# Neural-network predictions for materials that may not exist (not first-principles results)

crystal	space group	system	method	defect formation energy [eV]
Tl<sub>10</sub>Ge<sub>3</sub>Cl<sub>16</sub>	I4/m	neutral vacancy on the chlorine sublattice (V<sub>Cl</sub>), Cl-rich	ML-r²SCAN+rVV10	3.16
TiPdAsN	P4/nmm	neutral vacancy on the palladium sublattice (V<sub>Pd</sub>), Pd-rich	ML-r2SCAN meta-GGA	0.42
LiCuB<sub>3</sub>N<sub>3</sub>I<sub>2</sub>	P2	neutral vacancy on the iodine sublattice (V<sub>I</sub>), I-rich	ML-r²SCAN+rVV10	3.13
La<sub>2</sub>Ti<sub>3</sub>O<sub>9</sub>	Pnma	neutral vacancy on the oxygen sublattice (V<sub>O</sub>), O-rich	ML-r2SCAN meta-GGA	5.06
Be<sub>3</sub>Sb<sub>2</sub>P<sub>4</sub>N<sub>12</sub>	P2<sub>1</sub>	neutral vacancy on the phosphorus sublattice (V<sub>P</sub>), P-rich	ML-r2SCAN meta-GGA	7.43
In<sub>2</sub>AlP<sub>3</sub>	P3m1	neutral vacancy on the aluminum sublattice (V<sub>Al</sub>), Al-rich	ML-r2SCAN meta-GGA	5.10
Ta3Ru8Sn5	C2/m	neutral Ta vacancy, Ta-rich	ML-r2SCAN meta-GGA	1.26
V<sub>3</sub>O<sub>4</sub>	I-43m	neutral vacancy on the oxygen sublattice (v<sub>O</sub>), O-rich	ML-r2SCAN meta-GGA	5.62
Y(SeO<sub>3</sub>)Cl	P1	neutral vacancy on the chlorine sublattice (V<sub>Cl</sub>), Cl-rich	ML-r2SCAN meta-GGA	4.14
Fe<sub>2</sub>InAlO<sub>4</sub>	P222<sub>1</sub>	neutral vacancy on the oxygen sublattice (V<sub>O</sub>), O-rich	ML-r2SCAN meta-GGA	4.69
InP<sub>2</sub>O<sub>2</sub>N<sub>3</sub>	Cm	neutral vacancy on the oxygen sublattice (V<sub>O</sub>), O-rich	ML-r2SCAN meta-GGA	4.07
dibarium germanate (Ba<sub>2</sub>GeO<sub>4</sub>)	P4<sub>1</sub>22	neutral vacancy on the germanium sublattice (V<sub>Ge</sub>), Ge-rich	ML-r2SCAN meta-GGA	8.49